# Output of a DFT surrogate for known or invented materials (not calculations)

Calculations on Ni₂ZnSi₂ (P2₁/m, monoclinic) with ML-HSE06 hybrid DFT yield an estimated bandgap energy of 0.00 eV.
With ML-HSE06 hybrid DFT, we obtain for NaNpF₄ (I4₁/amd, tetragonal) an estimated bandgap energy of 3.81 eV.
With ML-HSE06 hybrid DFT, we obtain for InTa₃Se₃ (P3̄, trigonal) an estimated bandgap energy of 0.00 eV.
Calculations on Rb₆InP₃Se₁₄ (C2/c, monoclinic) with ML-HSE06 hybrid DFT yield an estimated bandgap energy of 2.40 eV.
With ML-HSE06 hybrid DFT, we obtain for SrMgSn (P6₃mc, hexagonal) an estimated bandgap energy of 0.00 eV.
With ML-HSE06 hybrid DFT, we obtain for O₁₆H₁₄ITe₅ (P2₁, monoclinic) an estimated bandgap energy of 2.30 eV.
Calculations on AgLuP₂S₆ (P1̄, triclinic) with ML-HSE06 hybrid DFT yield an estimated bandgap energy of 3.06 eV.
With ML-HSE06 hybrid DFT, we obtain for Ba₂VReO₈ (I4̄, tetragonal) an estimated bandgap energy of 4.29 eV.
With ML-HSE06 hybrid DFT, we obtain for Ta₂TiPd₄Se₈ (P2₁/m, monoclinic) an estimated bandgap energy of 0.00 eV.
With ML-HSE06 hybrid DFT, we obtain for Ca2H2BrCl (P4mm) an estimated bandgap energy of 4.97 eV.
Calculations on Ag₄Ga₃AlSe₈ (P1, triclinic) with ML-HSE06 hybrid DFT yield an estimated bandgap energy of 1.72 eV.
With ML-HSE06 hybrid DFT, we obtain for KBe₂CrF₈ (R3̄, rhombohedral) an estimated bandgap energy of 5.95 eV.
With ML-HSE06 hybrid DFT, we obtain for Sr₈LiBiTe₅S₂ (P6₃/mmc, hexagonal) an estimated bandgap energy of 1.62 eV.
With ML-HSE06 hybrid DFT, we obtain for BaMgSiO4 (P21/m) an estimated bandgap energy of 5.92 eV.
With ML-GW (G₀W₀@r²SCAN), we obtain for C18H12N4O4 (P-1) an estimated bandgap energy of 3.89 eV.
With ML-DD-r²SCANH with spin-orbit coupling, we obtain for RaSr₅Zr₆(BO₃)₁₂ (C2, monoclinic) an estimated bandgap energy of 7.80 eV.
With ML-HSE06 hybrid DFT, we obtain for Rb11FeMo6O24 (P1) an estimated bandgap energy of 2.15 eV.
With ML-HSE06 hybrid DFT, we obtain for Ti₄InScC₂ (P3̄m1, trigonal) an estimated bandgap energy of 0.00 eV.
With ML-HSE06 hybrid DFT, we obtain for CsK₂Mn(PO₄)₂ (C2/m, monoclinic) an estimated bandgap energy of 3.27 eV.
Calculations on MgScInS₄ (P2₁, monoclinic) with ML-HSE06 with spin-orbit coupling yield an estimated bandgap energy of 2.71 eV.
With ML-HSE06 hybrid DFT, we obtain for YHf₂N₃ (Immm, orthorhombic) an estimated bandgap energy of 0.00 eV.
Calculations on Cu₂CaSiTe₂S₂ (Pmn2₁, orthorhombic) with ML-HSE06 hybrid DFT yield an estimated bandgap energy of 2.18 eV.
With ML-GW (G₀W₀@r²SCAN), we obtain for Na₂Cr₂AsS₆ (I4/m, tetragonal) an estimated bandgap energy of 1.13 eV.
Calculations on LaThAu₂AlSn (P2₁, monoclinic) with ML-HSE06 hybrid DFT yield an estimated bandgap energy of 0.00 eV.